According to ML-r2SCAN+rVV10 with HSE06 band edges, MnF2(100) (P42/mnm) on Cu3VSe4(100) (P-43m) has a VBO (MnF2 − Cu3VSe4) of -1.82 eV.

According to ML-r²SCAN, beta-CaP2O6 has an effective mass (holes) of 10.2 m_e.